A fitted model's guesses (not simulated directly)

[ML-DFT-HSE06] V2Al2Ge9 (Imm2): magnetic moment per atom = 0.000 μB/atom
[ML-DFT-r2SCAN] orthorhombic B₄CrMn₂Ni (Pmma): absolute value of the spin polarization at E_F = 2.4 %